Estimated by a model fitted to DFT

When the CuPd(110)/NbB(010) interface is calculated with ML-r²SCAN+rVV10 (remark: this method has passed no lab check, and failed one on pairs that react), the W<sub>sep</sub> is 4.16 J m⁻².
When Cmcm LaRh(001) on P63/mmc Sr(10-11) is calculated with ML-r²SCAN+rVV10, the W<sub>sep</sub> is 1.34 J m⁻².